Properties predicted by machine learning for real and hypothetical materials.

[ML-HSE06] melt-quenched amorphous Y0.65Ge0.31Ti0.04O1.675 (remark: a learned potential made the glass): predicted band gap including tail states = 4.90 eV
[ML-r2SCAN] ThZr6Al10Cu10Re2 in Cm: bulk modulus K = 139 GPa
[ML-r²SCAN+U] ordered Zn0.25Mg0.75F2 in Pn-3: effective mass of a hole (m*h) = 11.0 m_e
[ML-r²SCAN with HSE06's shift] melt-quenched amorphous Ta0.59Nb0.26Hf0.15O2.425 (remark: a learned potential made the glass; this method failed a lab check): predicted Tauc band gap = 4.42 eV
[ML-r2SCAN] Nb3Se4 in P6_3/m: ρ(300 K) = 319 uOhm cm
[ML-r²SCAN+rVV10] Os (0001)–PbF2 (111) (fluorite structure) interface (remark: this method failed a lab check): interfacial cleavage energy = 0.90 J/m^2
[ML-DD-RSH-CAM] gallium(III) phosphide in F-43m, interstitial gallium (Ga_i) (remark: further charges may be stable): (+1/0) thermodynamic transition level above the valence band edge = 2.32 eV
[ML-r²SCAN with HSE06 band edges] BeCu on SiGe(110) (remark: this method failed a lab check): ΦBn = 0.65 eV
[ML-HSE06] La5AcN6 in C2/m: predicted bandgap energy = 0.70 eV
[ML-r2SCAN] Mn8Nb14Zn2Ir5Rh35 in I-4m2: predicted bandgap energy = 0.00 eV
[ML-HSE06] ordered MgTe0.75S0.25 in Pmn2_1, magnesium monovacancy (V_Mg) (remark: further charges may be stable): (+1/0) thermodynamic transition level above the valence band edge = 0.58 eV
[ML-r²SCAN+rVV10] TaO(VO4) in P2_12_12_1: formation energy from the elements = -2.84 eV atom⁻¹